Estimated by a model fitted to DFT

4H-silicon carbide (#186), tin-cobalt pair (Sn$_{C}$–Co$_{Si}$)
functional: ML-HSE06
remark: shallow levels aren't counted
trap level E$_t$ − E$_v$ (2+/+): 0.14 eV

corundum alumina, migration of the silicon interstitial, doubly positive
functional: surrogate r2SCAN
migration barrier: 2.45 eV